# Properties predicted by machine learning for possibly hypothetical materials

We ran ML-PBEsol on the Al1 Ni2 Ta1 (2 1 1) surface (Fm-3m, No. 225) and found that its work function φ is 4.33 eV.